Estimated by a model fitted to DFT

estimated r2SCAN+rVV10 predicts that P6/mmm YGa2(10-11) on Pnma Bi2S3(100) (remark: this method failed a lab check: work of separation) has an interface separation energy of 1.11 J/m2.

estimated r2SCAN+rVV10 gives Pm-3m RuAl(110) on P42/mnm RuO2(101) an interface separation energy of 3.12 J/m2.

estimated r2SCAN+rVV10 gives V$_2$B$_3$(010) on TaNi$_3$(001) an interface separation energy of 4.89 J/m2.

estimated r2SCAN+rVV10 predicts that V$_2$MoO$_8$(010) on AgBr(111) has an interface separation energy of 0.64 J/m2.

estimated r2SCAN+rVV10 predicts that a Cu$_3$Au(111) coating on FeSi-structured CoSi(110) (remark: this method has passed no lab check, and failed one on pairs that react) has a work of interfacial separation per unit area of 2.72 J/m2.

estimated r2SCAN+rVV10 gives NdMg$_2$(111) on FeSi(110) (remark: this method failed a lab check: work of separation) an interface separation energy of 3 J/m2.

estimated r2SCAN+rVV10 predicts that TiC(100) on CsPbF$_3$(100) (remark: this method failed a lab check: work of separation) has an interface separation energy of 0.81 J/m2.

estimated r2SCAN+rVV10 gives NbPd$_3$(112) on CaCl$_2$(110) (remark: this method failed a lab check: work of separation) an interface separation energy of 0.72 J/m2.

estimated r2SCAN+rVV10 gives Ca$_3$PN(100) on MgF$_2$(100) an interface separation energy of 0.93 J/m2.

estimated r2SCAN+rVV10 gives Co$_2$Si(100) on Bi$_2$Ir$_2$O$_7$(100) an interface separation energy of 2.71 J/m2.

estimated r2SCAN+rVV10 predicts that VTc(110) on As(0001) has an interface separation energy of 1.97 J/m2.

estimated r2SCAN+rVV10 gives LuRh$_2$(110) on Ta$_2$N(10-10) an interface separation energy of 4.12 J/m2.

estimated r2SCAN+rVV10 predicts that V$_3$B$_4$(110) on BeO(10-10) (remark: this method failed a lab check: work of separation) has an interface separation energy of 1.24 J/m2.

estimated r2SCAN+rVV10 gives V$_2$C(010) on MgH$_2$(100) (remark: this method failed a lab check: work of separation) an interface separation energy of 2.39 J/m2.

estimated r2SCAN+rVV10 predicts that RuGa$_2$(001) on BaMg$_2$Sb$_2$(0001) has an interface separation energy of 1.7 J/m2.

estimated r2SCAN+rVV10 predicts that Ag(100) on Cu$_2$ZnSiTe$_4$(001) (remark: this method failed a lab check: work of separation) has an interface separation energy of 1.04 J/m2.